formula & space group & method & resistivity at 300 K [μΩ cm] \\
\hline
ThNbV$_{2}$Sb$_{6}$Mo$_{2}$ & Pmm2, orthorhombic & ML-DFT (r2SCAN) & 91 \\